README: all listed values are machine-learned estimates of what the stated method would give and should not be cited as calculations or measurements. Some random noise has been added.

With ML-predicted r2SCAN, the relaxed work of separation (cost per unit area of detaching the film, with the impurity on the more favourable face) for Ag(001) on W-ended WC(0001) (tungsten carbide structure) with 8.0 atoms of O per square nanometre where the two meet (remark: not checked against measurements) is 0.79 J/m².
Estimated pairwise binding energy for the W_Ge substitutional defect in the first coordination shell of Sc substituting for Si in SiGe, ordered as zinc blende (the real alloy is random) (remark: all defects neutral) (ML-predicted HSE06): about 1.60 eV.
According to ML-predicted r2SCAN+rVV10, the relaxed separation energy per unit area for Mg(0001) on V-ended V3Si(001) (A15 structure) with 8.3 Cl atoms per square nanometre between them (remark: this method has passed no lab check, and failed one on pairs that react) equals 0.9 J/m².
Going by ML-predicted r2SCAN, the relaxed work of separation (impurity left on the energetically preferred surface) for the Sn(100)-on-NbN(001) (rock salt structure) interface carrying a sheet density of 1.2e15 S atoms per cm² (remark: not checked against measurements) should be about 0.3 J/m2.
What does ML-predicted r2SCAN+rVV10 give for the work of separation after relaxation of NaCl(001) (rock salt structure) coated with Ta(110), with O at 11.0 atoms per nm² at the boundary (remark: this method failed a lab check: a work of adhesion's change between two substrates)? 0.40 J/m2.
Question: For a single Fe interstitial trapped by the P2V cluster in silicon, what is the neutral-interstitial binding energy in ML-predicted HSE06? Answer: about 3.2 eV.
What does ML-predicted HSE06 give for the incremental interstitial binding energy of one Zn atom in an interstitial position bound to a cluster of two Se substituted next to a vacancy in germanium (remark: all defects neutral)? 3.5 eV.
For Cl substituting for O immediately neighbouring a vacancy on the Ti sublattice in rutile TiO2, the neutral complex binding energy expected from ML-predicted HSE06 is 4.6 eV.
As for an overlayer of Sn(100) on Mo2N(101) (anti-anatase structure) with S at a coverage of 0.25 ML at the buried interface (remark: this method has passed no lab check, and failed one on pairs that react), the relaxed work of separation (cost per unit area of detaching the film, with the impurity on the more favourable face) with ML-predicted r2SCAN+rVV10 comes out at 1.2 J/m2.
We consider a single Ru interstitial and F on the Te sublattice on neighbouring sites in zinc-blende CdTe, for which the ML-predicted HSE06 pair dissociation energy (energy needed to split the neutral pair into isolated neutral defects) is 1.0 eV.
Turning to the first-neighbour pair formed by W at an interstitial site and C substituting for Ge in Ge, the ML-predicted HSE06 defect binding energy (pair and separate parts all uncharged, positive means bound) amounts to about 1.53 eV.
Within ML-predicted r2SCAN+rVV10, the interfacial work of separation for Ti-ended 211 MAX-type Ti2AlC(0001) covered first with an amount of P equivalent to 1/3 ML and then with Zn(0001) (remark: this method has passed no lab check, and failed one on pairs that react) comes to 1.87 J/m².
For a system consisting of the Ag(001)/V-ended cubic perovskite-type SrVO3(001) boundary decorated with 5.5 Cl atoms per square nanometre (remark: not checked against measurements), the ML-predicted r2SCAN work of separation (relaxed separated slabs minus the joined interface, per unit area, with the impurity on its preferred side) is 0.34 J/m².
The predicted work of separation for a film of W(110) on rock salt-type TiC(001) with 8.3 atoms/nm² of S at the interface (remark: this method has passed no lab check, and failed one on pairs that react), using ML-predicted r2SCAN+rVV10, is 0.7 J/m².
Within ML-predicted r2SCAN, the work of separation (relaxed, with the impurity staying on whichever surface gives the lower energy) for Rh(001) deposited over 12.6 B atoms per square nanometre on HfO2(-111) (baddeleyite structure) (remark: not checked against measurements) comes to 0.7 J/m2.
